Estimates, from a fitted model

Columns: ML-estimated band gap energy [electron-volts]; ML-estimated shear modulus [gigapascals]; ML-estimated indentation hardness [GPa]
CuIn0.9O2Sc0.1 2.48 42.3 5.3
Ga$_{6}$Ge$_{2}$O$_{16}$Sr$_{3}$ 4.75 46.5 9
PZn 1.25 49.2 5.2
InHg4As1.36Br4.64 2.18 9.3 0.73
Na$_{2}$RbS$_{3}$Sb 2.65 10.4 1.0
Mn0.6Mg0.4SiO3 5.68 67 7.4
N$_{3}$Nb$_{3}$O$_{6}$W 2.07 93 10
Na6CdS4 2.90 16.5 1.1
Ce2Na8Br18O53 3.38 12.5 1.9
SnTe$_{6}$Zn$_{4}$ 1.13 18.6 1.8
Mn$_{0.3}$Ca$_{0.7}$IrO$_{3}$ 0.38 59 9
Cs$_{3}$KSe$_{2}$ 2.97 5.8 0.45
La2NbMgTe6 0.19 23.2 2.0
Pb$_{0.9}$Cd$_{0.1}$Se 0.32 25.0 0.57
Ag$_{5}$AlSe$_{4}$ 1.27 13.9 0.9
Ga$_{3}$KS$_{5}$ 3.50 15.7 2.7